Rough figures, taken from calculations and perturbed at random.

The pair binding energy (C_{N}••••• + Ga_{Al}× -> (C_{N}–Ga_{Al})•••••, energy cost of separating the pair) that approximate PBE0 assigns to C on N's site next to Ga on Al's site in wurtzite AlN (P63mc) (remark: C_N–Ga_Al(+5) may not be converged; C_N(+5) may not be converged) is 0.63 eV.
For a pair made of an In-for-Hf substitution and an O vacancy in m-HfO2, the pair binding energy (In_{Hf}′ + V_{O}′′ -> (In_{Hf}–V_{O})′′′, energy cost of separating the pair) at the approximate DFT (r2SCAN) level of theory is 1.8 eV.
Applied to a pair made of a C-for-O substitution and a Ga-for-Si substitution in quartz (SiO2) (No. 154) (remark: C_O–Ga_Si(+1) has rearranged away from the named sites; C_O–Ga_Si can rearrange into a lower defect), approximate DFT (r2SCAN) gives the pair binding energy (C_{O}•• + Ga_{Si}′ -> (C_{O}–Ga_{Si})•, energy cost of separating the pair) as 4.33 eV.
With the approximate hybrid DFT (HSE06) functional, the pair binding energy (Fermi energy at the valence band edge, energy cost of separating the pair) for a pair made of a Mg-for-Ga substitution and a Si-for-Ga substitution in zinc-blende GaP (No. 216) works out to about 0.59 eV.
The pair binding energy (Bi_{Ge}• + S_{Ge}× + 2 e⁻ -> (Bi_{Ge}–S_{Ge})′, energy cost of separating the pair) obtained with approximate hybrid DFT (HSE06) for a pair made of a substitutional Bi dopant and a substitutional S dopant in diamond-cubic Ge (No. 227) is 1.7 eV.
